Estimated by a model fitted to DFT

ML-hybrid DFT (HSE06) predicts that the Nb_Ga–Zn_Ga pair in monoclinic gallia (remark: shallow levels aren't counted) has an acceptor ionization energy (0/−) of 4.06 eV.
surrogate hybrid DFT (HSE06) gives the O_Al–Coᵢ pair in theta-aluminium oxide (remark: shallow levels aren't counted) a transition level ε(3+/2+) measured from the VBM of 0.9 eV.
estimated hybrid DFT (HSE06) predicts that the Si_Hf–Te_O pair in m-hafnium dioxide (remark: shallow levels aren't counted) has a transition level ε(4+/2+) measured from the VBM of 1.63 eV.
estimated hybrid DFT (HSE06) gives Mo on Be's site next to interstitial Co in wurtzite BeO [P63mc] (remark: shallow levels aren't counted) a transition level ε(2+/+) measured from the VBM of 4.21 eV.
ML-hybrid DFT (HSE06) predicts that the Ca_Zr–F_O pair in ordered Hf₀.₅Zr₀.₅O₂ [Pc] (modeled as an ordered alloy) (remark: shallow levels aren't counted) has a transition level ε(−/3−) measured from the VBM of 5.52 eV.
ML-estimated hybrid DFT (HSE06) predicts that the Mg_Si–Cuᵢ pair in quartz (silicon dioxide) [P3₂21] (remark: shallow levels aren't counted) has an acceptor ionization energy (0/−) of 2.83 eV.
ML-predicted hybrid DFT (HSE06) predicts that the Si_La–Cᵢ pair in rhombohedral perovskite lanthanum aluminum oxide (remark: shallow levels aren't counted) has a transition level ε(+/0) measured from the VBM of 3.7 eV.
ML-predicted hybrid DFT (HSE06) predicts that Fe on In's site next to a vacancy of In in bixbyite In2O3 [Ia-3] (remark: shallow levels aren't counted) has a transition level ε(+/0) measured from the VBM of 0.94 eV.
surrogate hybrid DFT (HSE06) gives the C_As–Mo_Ga pair in zinc-blende gallium(III) arsenide [F-43m] (remark: shallow levels aren't counted) a transition level ε(+/0) measured from the VBM of 0.46 eV.
surrogate hybrid DFT (HSE06) predicts that the Ge_Hf–In_Si pair in zircon-type hafnium orthosilicate (remark: shallow levels aren't counted) has a transition level ε(−/3−) measured from the VBM of 5.29 eV.
ML-estimated hybrid DFT (HSE06) gives the P_Ce–W_Ce pair in ceria (cerium(IV) oxide) (remark: shallow levels aren't counted) a transition level ε(+/0) measured from the VBM of 2.9 eV.
ML-estimated hybrid DFT (HSE06) predicts that the Mg_Al–Sc_Al pair in wurtzite aluminium nitride (remark: shallow levels aren't counted) has an acceptor ionization energy (0/−) of 0.72 eV.